Neural-network predictions for known or invented materials

formula & symmetry & method & predicted band gap [eV] \\
\hline
SrSeZr2N4 & R-3m & ML-DFT-r2SCAN & 0.47 \\
rhombohedral Cs$_{2}$K$_{2}$HgSb$_{2}$ & R$\bar{3}$m & ML-r2SCAN+rVV10 & 1.10 \\